Machine-learning estimates, not calculations

{"formula": "I4_1md NbAs(103)/Fm-3m HfC(100) stack", "xc": "ML-predicted r2SCAN+rVV10", "ideal work of separation [J/m2]": 1.53}
{"formula": "Fm-3m NdTe(100)/Fd-3m YPt2(111) stack", "xc": "ML-predicted r2SCAN+rVV10", "ideal work of separation [J/m2]": 2.09}
{"formula": "Pm-3m RuAl(111)/Pnma BaCu2Se2(101) stack", "xc": "ML-predicted r2SCAN+rVV10", "remark": "this method failed a lab check: work of separation", "ideal work of separation [J/m2]": 2.57}
{"formula": "Pm-3m SrMg(110)/P2_12_12_1 BaSiO3(001) stack", "xc": "ML-predicted r2SCAN+rVV10", "remark": "this method failed a lab check: work of separation", "ideal work of separation [J/m2]": 0.73}
{"formula": "P2_1/m ZrSe3(001)/F-43m ZnS(110) stack", "xc": "ML-predicted r2SCAN+rVV10", "ideal work of separation [J/m2]": 0.34}
{"formula": "P-3m1 TiTe2(0001) on P4/mmm PdHg(110)", "xc": "ML-predicted r2SCAN+rVV10", "ideal work of separation [J/m2]": 0.84}
{"formula": "Cmcm NbB(010)/Pbca HfO2(001) stack", "xc": "ML-predicted r2SCAN+rVV10", "remark": "this method failed a lab check: work of separation", "ideal work of separation [J/m2]": 2.53}
{"formula": "Pm-3m VRh3(110)/F-43m AlP(110) stack", "xc": "ML-predicted r2SCAN+rVV10", "remark": "this method failed a lab check: work of separation", "ideal work of separation [J/m2]": 3.65}
{"formula": "Cr(110)/MgB2(10−11) (aluminium diboride structure) interface", "xc": "ML-predicted r2SCAN+rVV10", "remark": "this method has passed no lab check, and failed one on pairs that react", "ideal work of separation [J/m2]": 4.04}
{"formula": "P63/mmc Cr2AlC(10-10) on Fm-3m Co(110)", "xc": "ML-predicted r2SCAN+rVV10", "ideal work of separation [J/m2]": 2.68}
{"formula": "Pm-3m LaZn(111) on Pbcn W2C(010)", "xc": "ML-predicted r2SCAN+rVV10", "ideal work of separation [J/m2]": 3.56}
{"formula": "Pmmn CuTe(001)/P6_3/mmc Mg(0001) stack", "xc": "ML-predicted r2SCAN+rVV10", "ideal work of separation [J/m2]": 0.61}
{"formula": "Fm-3m Rb2SnCl6(110)/Pm-3m Sr3BiN(110) stack", "xc": "ML-predicted r2SCAN+rVV10", "ideal work of separation [J/m2]": 1.08}
{"formula": "Fm-3m Li2O(111) on R-3m Sr3P2O8(0001)", "xc": "ML-predicted r2SCAN+rVV10", "ideal work of separation [J/m2]": 0.77}
{"formula": "Os(0001) on GeO2(101) (rutile structure)", "xc": "ML-predicted r2SCAN+rVV10", "remark": "this method failed a lab check: a work of adhesion's change between two substrates", "ideal work of separation [J/m2]": 1.91}
{"formula": "I4/mmm TiAl3(101) on F-43m InAs(110)", "xc": "ML-predicted r2SCAN+rVV10", "remark": "this method failed a lab check: work of separation", "ideal work of separation [J/m2]": 1.97}
{"formula": "Pm-3m BaZrO3(100) on F-43m AlAs(100)", "xc": "ML-predicted r2SCAN+rVV10", "ideal work of separation [J/m2]": 1.79}
{"formula": "F-43m ScPtSb(110)/Fm-3m MgO(100) stack", "xc": "ML-predicted r2SCAN+rVV10", "ideal work of separation [J/m2]": 0.67}
{"formula": "Fm-3m LaS(100) on P-3m1 CaCd2P2(10-11)", "xc": "ML-predicted r2SCAN+rVV10", "remark": "this method failed a lab check: work of separation", "ideal work of separation [J/m2]": 1.09}
{"formula": "R-3m Ba3Nb2O8(01-12)/Pnma LaLuO3(001) stack", "xc": "ML-predicted r2SCAN+rVV10", "ideal work of separation [J/m2]": 1.4}
{"formula": "P4/nmm Bi2OS2(001) on Pnma BaCO3(101)", "xc": "ML-predicted r2SCAN+rVV10", "ideal work of separation [J/m2]": 0.33}
{"formula": "R-3m Bi4Se3(0001) on Pm-3m ErMg(100)", "xc": "ML-predicted r2SCAN+rVV10", "ideal work of separation [J/m2]": 3.04}
{"formula": "P42/mnm MgF2(110) on P-3m1 CaO2H2(0001)", "xc": "ML-predicted r2SCAN+rVV10", "ideal work of separation [J/m2]": 0.34}
{"formula": "Fm-3m CoSi2(111) on P-3m1 MgO2H2(0001)", "xc": "ML-predicted r2SCAN+rVV10", "remark": "this method failed a lab check: work of separation", "ideal work of separation [J/m2]": 0.39}
{"formula": "P4/mmm FePt(101) on Pm-3m CoAl(100)", "xc": "ML-predicted r2SCAN+rVV10", "ideal work of separation [J/m2]": 4.44}
{"formula": "Fm-3m ZrO2(111) on I4/mmm Bi2O2Te(101)", "xc": "ML-predicted r2SCAN+rVV10", "ideal work of separation [J/m2]": 0.41}
{"formula": "I4/mmm Pa(101)/P6_3/mmc NiSb(10-10) stack", "xc": "ML-predicted r2SCAN+rVV10", "ideal work of separation [J/m2]": 2.98}
{"formula": "R-3c Ti2O3(0001) on P-421m BaSe3(100)", "xc": "ML-predicted r2SCAN+rVV10", "remark": "this method failed a lab check: work of separation", "ideal work of separation [J/m2]": 2.22}
{"formula": "Fm-3m LaSe(100) on F-43m CuI(100)", "xc": "ML-predicted r2SCAN+rVV10", "remark": "this method failed a lab check: work of separation", "ideal work of separation [J/m2]": 0.73}
{"formula": "P63/mmc Hf(10-11) on Pnma BaCl2(001)", "xc": "ML-predicted r2SCAN+rVV10", "remark": "this method failed a lab check: work of separation", "ideal work of separation [J/m2]": 0.87}
{"formula": "Fm-3m Ir2P(100)/Fm-3m Al(110) stack", "xc": "ML-predicted r2SCAN+rVV10", "ideal work of separation [J/m2]": 5.68}
{"formula": "P4/mmm TiAlN2(001) [rock salt (100)]/P4/nmm BiOI(001) stack", "xc": "ML-predicted r2SCAN+rVV10", "remark": "this method failed a lab check: work of separation", "ideal work of separation [J/m2]": 0.97}